Formula  Theory  Remark  Hole barrier from the first layer into the second [eV]
GaAs/Al0.25Ga0.75As0.375P0.625 on GaAs(110)  ML-HSE06 + SOC  this method failed a lab check  0.3
In0.875Ga0.125As0.5Sb0.5/In0.5Al0.5As on GaAs(001)  ML-HSE06 + SOC  this method failed a lab check  1.0
Al0.375Ga0.625As0.375Sb0.625/ZnSeTe (Te content 56.25%) grown on GaP(001)  ML-HSE06 + SOC  this method failed a lab check  0.8
CdMgTe (Cd content 68.75%)/HgCdTe (Hg content 50%) grown on CdTe(001)  ML-HSE06 + SOC  this method failed a lab check  -0.4
AlGaAs (Al content 81.25%)/GaPSb (Sb content 56.25%) grown on ZnTe(001)  ML-HSE06 + SOC  this method failed a lab check  -0.6
Al0.375Ga0.625As/AlAs on In0.75Al0.25As(001)  ML-HSE06 + SOC  this method failed a lab check  0.4
GaAsSb (Sb content 93.75%)/AlInSb (Al content 25%) grown on InP(001)  ML-HSE06 + SOC  this method failed a lab check  -0.2
AlAs0.625P0.375/In0.625Al0.375As0.9375P0.0625 on In0.6875Al0.3125As(001)  ML-HSE06 + SOC  this method failed a lab check  -0.2
InGaAs (In content 50%)/In0.375Al0.5Ga0.125As grown on InP(001)  ML-HSE06 + SOC  this method failed a lab check  0.2
InAs/In0.375Ga0.625As0.8125P0.1875 grown on InP(001)  ML-HSE06 + SOC  this method failed a lab check  0.1
AlGaP (Al content 25%)/InP grown on GaAs(001)  ML-HSE06 + SOC  this method failed a lab check  -0.1
In0.125Ga0.875As0.0625P0.9375/Zn0.0625Mg0.9375S on AlAs(001)  ML-HSE06 + SOC  this method failed a lab check  2.1
HgCdSe (Hg content 18.75%)/ZnSeTe (Te content 12.5%) grown on GaAs(110)  ML-HSE06 + SOC  this method failed a lab check  0.2
GaAs/In0.0625Al0.5Ga0.4375As grown on Ge(110)  ML-HSE06 + SOC  this method failed a lab check  0.3
ZnMgSe (Zn content 18.75%)/Al0.25Ga0.75As0.375P0.625 grown on Cd0.0625Mg0.9375Se(110)  ML-HSE06 + SOC  this method failed a lab check  -1.5
MgSSe (Se content 18.75%)/GaAs grown on Ge(110)  ML-HSE06 + SOC  this method failed a lab check  -2.3
In0.4375Ga0.5625As0.5625P0.4375/In0.5Al0.375Ga0.125As grown on InP(001)  ML-HSE06 + SOC  this method failed a lab check  0.1
In0.6875Ga0.3125As0.4375Sb0.5625/In0.3125Al0.25Ga0.4375As0.125Sb0.875 grown on AlAs0.125Sb0.875(001)  ML-HSE06 + SOC  this method failed a lab check  -0.1
SiGe (Ge content 93.75%)/SiGe (Ge content 3.125%) grown on Si0.78125Ge0.21875(001)  ML-HSE06 + SOC  this method failed a lab check  0.9
Zn0.6875Cd0.3125Se/GaAs0.3125Sb0.6875 on InP(001)  ML-HSE06 + SOC  this method failed a lab check  -1.4
GaAs/Si0.28125Ge0.71875 on Ge(001)  ML-HSE06 + SOC  this method failed a lab check  -0.4
InGaSb (In content 18.75%)/In0.4375Al0.5625As0.625P0.375 grown on InP(001)  ML-HSE06 + SOC  this method failed a lab check  1.3
Hg0.125Mg0.875Se0.625Te0.375/InGaSb (In content 6.25%) grown on GaSb(001)  ML-HSE06 + SOC  this method failed a lab check  -1.5
Al0.625Ga0.375N/Al0.0625In0.9375N on GaN(0001)  ML-HSE06 + SOC  this method failed a lab check  -1.1